Estimated by a model fitted to DFT

Calculations on Cd on Ga's site next to In on Ga's site in ZB GaAs with ML-HSE06 yield a binding energy (positive if they attract) (Fermi level at the valence band's top) of -0.03 eV.

With ML-predicted r2SCAN, we obtain for Mo(i) [+2] in 4H-SiC a migration barrier of 3.07 eV.

Calculations on a Ca_Ti substitution paired with Y in place of one Ti atom in anatase TiO2 (I41/amd) with ML-estimated HSE06 yield a binding energy (attraction positive) for Ca_Ti(-2) + Y_Ti(-1) → Ca_Ti–Y_Ti(-3) of -0.23 eV.

Calculations on Mo on the Ga sublattice with an extra Fe atom between lattice sites as its nearest neighbour in β-Ga2O3 (C2/m) with surrogate HSE06 yield a binding energy, neutral complex from neutral partners of 0.22 eV.

Calculations on the Te_O–V_O complex in the -2 charge state in hafnon, HfSiO4 with estimated r2SCAN yield a migration enthalpy of 4.65 eV.

With surrogate r2SCAN, we obtain for selenium hopping via vacancies in SiO2 (P3221) (α-quartz, on O's site, paired with a vacancy of O, charge 0) a diffusion barrier of 4.46 eV.

With ML-HSE06, we obtain for the first-neighbour pair formed by B substituting for Ga and the Se-on-P substitution in zinc-blende GaP (F-43m) a neutral binding energy of -0.02 eV.

With ML-predicted HSE06, we obtain for Nb on Zr's site next to interstitial N in monoclinic ZrO2 a pair binding energy (Nb_Zr(0) + N_i(-2) → Nb_Zr–N_i(-2)) of 0.35 eV.

Calculations on C on O's site next to a vacancy of La in rhombohedral LaAlO3 with estimated HSE06 yield a complex binding energy, C_O(-1) + v_La(-3) → C_O–v_La(-4) of -0.45 eV.

With estimated HSE06, we obtain for a vacancy on the O site beside a Ba_Zn substitution in InGaZnO4 (P2/m) (an ordered alloy) (remark: shallow levels aren't counted) a (+2/0) level measured from the valence band maximum of 2.6 eV.

Calculations on the 1NN complex of Ba occupying one Hf site with a single Ni interstitial in monoclinic HfO2 with ML-HSE06 (remark: shallow levels aren't counted) yield a location of ε(+2/+1) above the valence band edge of 0.88 eV.

Calculations on B_i^+3 in Y2O3 (bixbyite) with estimated r2SCAN yield a migration barrier of 2.04 eV.

Calculations on Cr migration by the interstitial mechanism in GeO2 (P3121) (α-quartz, charge 0) with surrogate HSE06 yield a migration barrier of 0.92 eV.

With surrogate HSE06, we obtain for Be on the Ga sublattice with the Sb_Ga substitutional defect as its nearest neighbour in wurtzite GaN (P63mc) a stabilization energy of the pair in Be_Ga(-1) + Sb_Ga(+2) → Be_Ga–Sb_Ga(+1) of 1 eV.

With ML-predicted HSE06, we obtain for a single Zr atom replacing Si in the first coordination shell of the As-on-N substitution in beta-Si3N4 (remark: shallow levels aren't counted) a +1/0 thermodynamic level (from VBM) of 1.43 eV.

Calculations on substitutional B on the Zn sublattice next to interstitial O in zinc-blende ZnSe with estimated HSE06 yield a binding energy (positive if they attract) (B_Zn(+1) + O_i(0) → B_Zn–O_i(+1)) of 0.49 eV.

Calculations on one P atom in place of a host Mo atom next to the Si-on-Mo substitution in 2H-MoS2 (P63/mmc) with ML-HSE06 yield a binding energy with the Fermi level at the valence band's top of 0.33 eV.

Calculations on the Li interstitial paired with one Ta atom in place of a host Sn atom at nearest-neighbour distance in rutile SnO2 with estimated HSE06 yield a reaction energy gain for Ta_Sn(+1) + Li_i(+1) → Ta_Sn–Li_i(+2) of -0.31 eV.

Calculations on O substituting Ru and migrating via a Ru vacancy in hcp Ru with ML-r2SCAN yield an energy barrier for diffusion (excluding formation) of 1.63 eV.

Calculations on the W-on-Al substitution and a single As atom replacing O side by side in α-Al2O3 with ML-predicted HSE06 (remark: shallow levels aren't counted) yield a ε(+1/0) referenced to the valence band edge of 4.02 eV.

With ML-predicted HSE06, we obtain for Y on the Hf sublattice next to a single O interstitial in Hf0.5Zr0.5O2 in hafnia's polar orthorhombic form, with Hf and Zr in alternate (001) planes a binding energy with the Fermi level at mid-gap of 0.11 eV.

With ML-estimated HSE06, we obtain for the Sb_In substitutional defect next to the Li interstitial in c-In2O3 a binding energy when E_F lies at mid-gap of -0.67 eV.

With estimated r2SCAN, we obtain for the interstitial Co atom in the +3 charge state in CdTe (F-43m) (zinc-blende) a diffusion barrier of 0.82 eV.

Calculations on the B-on-Mg substitution with the Zr-on-Mg substitution as its nearest neighbour in MgO (Fm-3m) with ML-estimated HSE06 (remark: shallow levels aren't counted) yield a ε(+2/+1) measured down from the conduction band edge of 2.11 eV.